Estimates for ideal, clean interfaces

Crystal & Functional & Work of separation [J/m²] \\
\hline
InSe(0001) [P6$_{3}$/mmc] on grossite CaAl$_{4}$O$_{7}$(110) & ML-predicted r2SCAN+rVV10 & 0.4 \\
tetragonal Ta$_{2}$B(001) on rhombohedral Ni$_{3}$S$_{2}$(10$\bar{1}$1) & ML-predicted r2SCAN+rVV10 & 3.7 \\